Surrogate-model predictions for real and hypothetical materials:

With ML-r2SCAN+U, we obtain for In3RuO6 [Ia-3] a bulk modulus B of 182 GPa.
With ML-DFT-r2SCAN, we obtain for orthorhombic Ga<sub>7</sub>InV<sub>4</sub>B<sub>3</sub>C<sub>2</sub> [Ibam, orthorhombic] a bulk modulus B of 145 GPa.
Calculations on cubic Ba<sub>2</sub>Sb<sub>2</sub>O<sub>7</sub> [Fd-3m, cubic] with ML-r2SCAN+rVV10 yield a bulk modulus B of 149 GPa.
Calculations on monoclinic Hg<sub>2</sub>AgLaCa<sub>2</sub>O<sub>6</sub> [P2<sub>1</sub>/m, monoclinic] with ML-DFT-r2SCAN yield a bulk modulus B of 70 GPa.
Calculations on Mg3Co4Ni2Ir3N3 [P21/c] with ML-DFT-r2SCAN yield a bulk modulus B of 195 GPa.
With ML-DFT-r2SCAN, we obtain for Mo5Ag2C4 [R-3m] a bulk modulus B of 230 GPa.
Calculations on monoclinic CoMn<sub>2</sub>Ti<sub>6</sub>Na<sub>3</sub>H<sub>18</sub> [P2/m, monoclinic] with ML-DFT-r2SCAN yield a bulk modulus B of 84 GPa.
Calculations on tetragonal NbBrPF [P4/nmm, tetragonal] with ML-DFT-r2SCAN yield a bulk modulus B of 27.1 GPa.
With ML-DFT-r2SCAN, we obtain for triclinic Ag<sub>4</sub>Tc<sub>6</sub>Nb<sub>3</sub>Ti<sub>6</sub>Ge<sub>9</sub> [P1, triclinic] a bulk modulus B of 167 GPa.
Calculations on monoclinic PdRb<sub>2</sub>AgF<sub>5</sub> [P2<sub>1</sub>/c, monoclinic] with ML-DFT-r2SCAN yield a bulk modulus B of 35.4 GPa.
Calculations on tetragonal ZnAl<sub>2</sub>GeAs<sub>2</sub>P<sub>2</sub> [P-4, tetragonal] with ML-DFT-r2SCAN yield a bulk modulus B of 80 GPa.
With ML-DFT-r2SCAN, we obtain for triclinic Bi<sub>7</sub>Re<sub>7</sub>Cd<sub>2</sub>Se<sub>2</sub>O<sub>42</sub> [P-1, triclinic] a bulk modulus B of 32.9 GPa.
Calculations on RaLa2ZnO5 [I4/mcm] with ML-DFT-r2SCAN yield a bulk modulus B of 116 GPa.
Calculations on triclinic ZnY<sub>3</sub>C [P1, triclinic] with ML-DFT-r2SCAN yield a bulk modulus B of 65 GPa.
With ML-DFT-r2SCAN, we obtain for rhombohedral Ti<sub>6</sub>ReTa<sub>6</sub> [R-3m, rhombohedral] a bulk modulus B of 166 GPa.
With ML-DFT-r2SCAN, we obtain for tetragonal Ca<sub>4</sub>Mg<sub>2</sub>Ag<sub>7</sub>P<sub>8</sub>Pd<sub>2</sub> [P4/mmm, tetragonal] a bulk modulus B of 85 GPa.